Task: estimate the ML-DFT-r2SCAN result for largely disordered IrLu/amorphous zirconia, with 7 O/nm² at the interface (remark: a learned potential made the glass; this method failed a lab check).
Answer: Φm,eff 3.78 eV